Estimates for ideal, clean interfaces

surrogate r²SCAN+rVV10 gives Rh(001) on PtSi(111) (MnP structure) (remark: this method has passed no lab check, and failed one on pairs that react) a work of separation of 4.3 J/m². surrogate r²SCAN+rVV10 gives BaZrO3(110) (Pm-3m)/CdF2(110) (Fm-3m) a work of separation of 1.6 J/m². surrogate r²SCAN+rVV10 predicts that TaP(001) (I4_1md)/Cu3Au(110) (Pm-3m) has a work of separation of 4 J/m². surrogate r²SCAN+rVV10 gives WSi2(001) (I4/mmm)/Ba4Sb2O(001) (I4/mmm) (remark: this method failed a lab check: work of separation) a work of separation of 1.1 J/m². surrogate r²SCAN+rVV10 predicts that F-43m CdSe(111)A on P-3m1 BaMg2As2(0001) has a work of separation of 0.9 J/m². surrogate r²SCAN+rVV10 predicts that CuAl2(110) (I4/mcm)/TaN(10-11) (P-6m2) has a work of separation of 3.3 J/m². surrogate r²SCAN+rVV10 gives MoO2(010) (P2_1/c)/NbGe2(10-10) (P6_222) a work of separation of 1.8 J/m². surrogate r²SCAN+rVV10 gives HfTe5(010) (Cmcm)/VH2(111) (Fm-3m) a work of separation of 0.4 J/m².